AuSn on Ge(111) by ML-r²SCAN with HSE06 band edges (remark: this method failed a lab check) => n-type SBH 0.68 eV
Mo with In in solid solution (600 K) by ML-DFT-r2SCAN => Gibbs energy of GB segregation -0.93 eV
BL SbTe$_2$ by ML-r²SCAN+rVV10 (remark: this method failed a lab check) => reversible work of separation per unit interface area 0.362 J m-2
a-Ge$_{32}$S$_{53}$Se$_{15}$ by ML-r²SCAN with HSE06's shift (remark: a learned potential made the glass; this method failed a lab check) => predicted band gap energy by the Tauc method 2.05 eV
WSe$_2$(0001)/Ag$_2$ZnSnS$_4$(001) interface by ML-r²SCAN+rVV10 (remark: this method failed a lab check) => work of separation (WoS) 0.40 J m-2
LaCuO$_2$(01-12)/AgCd$_2$GaS$_4$(010) heterointerface by ML-r²SCAN+rVV10 with HSE06 band edges => VBO (LaCuO$_2$ relative to AgCd$_2$GaS$_4$) -0.11 eV
a-AlSiLaO$_x$N$_y$ (Al:Si:La = 71:16:13, O:N = 93:7) by ML-DFT-r2SCAN (remark: a learned potential made the glass) => static k value 10.2
trigonal Ag2 Ba1 Ge1 S4 in P3$_1$21, no. 152, (0001) surface plane by ML-r²SCAN+rVV10 => IP 4.18 eV
orthorhombic ordered ScTa$_{0.25}$Nb$_{0.75}$O$_4$ in Pmm2, no. 25 by ML-DFT-r2SCAN => hole effective mass 2.33 m0
monoclinic Bi1 Mo1 O4 in P2$_1$/c, no. 14 by ML-r²SCANh => predicted band gap E$_g$ 1.41 eV
CaNiSi2 in Cmcm by ML-DFT-r2SCAN => plasma frequency 5.02 eV
orthorhombic potassium monophosphide in P2$_1$2$_1$2$_1$, no. 19 by ML-r²SCAN and r²SCAN+rVV10 => ε$_s$ 9.5
orthorhombic Cl19 Dy9 S6 Y2 in P2$_1$2$_1$2$_1$, no. 19 by ML-r²SCAN and r²SCAN+rVV10 => ε$_s$ 11.8
I41/amd Sn(100) on P63/m Ca5P3O12F(0001) by ML-r²SCAN+rVV10 (remark: this method failed a lab check) => work of separation (WoS) 0.39 J m-2
monoclinic Cu2 Mg2 Ni5 in C2/m, no. 12 by ML-DFT-r2SCAN => enthalpy of formation -0.06 eV per atom
Y2MoN3 in P-1 by ML-DFT-r2SCAN => predicted band gap E$_g$ 0.00 eV